Rough figures, taken from calculations and perturbed at random

crystal & space group & system & method & remark & result \\
\hline
rhombohedral LiTaO3 & - & Cu interstitial [+2], unpaired electrons: 1 & approximate r2SCAN & - & migration barrier (within the (0 0 1) plane) 1.18 eV \\
4H-SiC & - & Cl_C-O_i pair & approximate HSE06 & - & binding energy (positive if they attract) (between neutral defects) 3.08 eV \\
rhombohedral LaAlO3 & R-3c & Mg atom occupying an Al site & approximate HSE06 & - & ε(0/-1) above the valence band maximum 0.06 eV \\
zinc-blende InP & F-43m & substitutional selenium on the phosphorus sublattice beside selenium in place of one phosphorus atom & approximate HSE06 & - & equilibrium binding energy at the valence band's top 0.1 eV \\
cubic Y2O3 & Ia-3 & F on O's site next to Hf on Y's site & approximate HSE06 & - & transition level above valence band (0/-1) 5.91 eV \\
ZnS & - & +2 state of Co_int, zinc-blende, unpaired electrons: 3 & approximate HSE06 & - & diffusion barrier (in all three dimensions) 0.56 eV \\
wurtzite GaN & - & complex of an indium atom occupying a gallium site and a nitrogen atom at an interstitial site & approximate HSE06 & - & binding energy (positive if they attract) (In_Ga(0) + N_i(0) → In_Ga–N_i(0)) -0.47 eV \\
monoclinic HfO2 & - & one Li atom in an interstitial position and the Zr-on-Hf substitution side by side & approximate HSE06 & some electrons of Zr_Hf–Li_i(-1) may be the host's own; some electrons of Li_i(-1) may be the host's own & pair binding energy (Zr_Hf(0) + Li_i(-1) → Zr_Hf–Li_i(-1)) 0.37 eV \\
GaP & F$\bar{4}$3m & interstitial vanadium diffusion, zinc-blende, q = +2, unpaired electrons: 3 & approximate DFT-r2SCAN & - & barrier to long-range migration in three dimensions 1.72 eV \\
β-Ga2O3 & - & nearest-neighbor pair of a Si_Ga substitution and Li on the Ga site & approximate HSE06 & - & ε(0/-1) − E_V 1.34 eV \\
HfZrO4 & Pc & Ga on Hf's site next to Y on Hf's site, an ordered alloy & approximate HSE06 & - & charge-conserving binding energy for Ga_Hf(-1) + Y_Hf(-1) → Ga_Hf–Y_Hf(-2) -0.03 eV \\
cubic BN & - & S_N with a neighbouring V_N carrying total charge +2 & approximate r2SCAN & - & energy barrier for diffusion (excluding formation) (in all three dimensions) 7.52 eV \\